Approximate values from a learned model for known or invented materials (not first-principles results)

We ran ML-r2SCAN+rVV10 with HSE06 band edges on tetragonal lead titanate (100)/orthorhombic InGaN$_2$(100) [wurtzite (11-20)] and found that its valence offset (film less substrate) is -0.58 eV.
We ran ML-r2SCAN+rVV10 with HSE06 band edges on rhombohedral TlErS$_2$(0001)/tetragonal copper indium sulfide (110) (remark: 4f levels left out) and found that its valence offset (film less substrate) is 0.90 eV.
When cubic SrN$_2$O$_6$(100)/orthorhombic silicon disulfide (110) is calculated with ML-r2SCAN+rVV10 with HSE06 band edges, the valence offset (film less substrate) is -2.67 eV.
When tetragonal germanium dioxide (100)/hexagonal beryllium oxide (11$\bar{2}$0) is calculated with ML-r2SCAN+rVV10 with HSE06 band edges, the valence offset (film less substrate) is -0.38 eV.
We ran ML-r2SCAN+rVV10 with HSE06 band edges on cubic zinc gallate (110)/orthorhombic Ba$_2$PdF$_6$(100) and found that its valence offset (film less substrate) is 0.17 eV.
We ran ML-r2SCAN+rVV10 with HSE06 band edges on rhombohedral gallium oxide (01$\bar{1}$2)/stannite silver zinc tin sulfide (001) and found that its valence offset (film less substrate) is -2.13 eV.
When zircon-type zirconium silicate (110)/cubic zinc sulfide (110) is calculated with ML-r2SCAN+rVV10 with HSE06 band edges, the valence offset (film less substrate) is -2.76 eV.
When cubic cadmium selenide (110)/monoclinic lanthanum tantalate (001), coincidence cell 2 is calculated with ML-r2SCAN+rVV10 with HSE06 band edges, the valence offset (film less substrate) is 1.95 eV.